Estimates, from a fitted model

For each compound: ML-estimated bulk modulus [GPa]; ML-estimated Young's modulus [GPa]; ML-estimated highest phonon frequency [THz]; ML-estimated volume per atom [Å³]; ML-estimated linear thermal expansion coefficient [×10⁻⁶ K⁻¹]
Cr₂Ge₃O₁₂Sr₃ | 131 166 24.6 12.60 8.7
Co₂N₅Rh₃ | 234 183 19.3 10.20 7.1
CEr₂Hf₄P₆ (space group P2₁/c) | 124 192 14.2 18.33 8.3
MoY2 | 67 72 5.83 25.5 9.6
NO₆TeY | 86 102 34.3 13.00 12.3
B₃Ta₂V₂ | 272 482 22.0 11.01 6.4
BS₃Sc (space group R3̄c) | 70 87 26.4 18.68 9.0
Ca₃O₅Sc₂Se | 106 136 19.9 14.96 10.5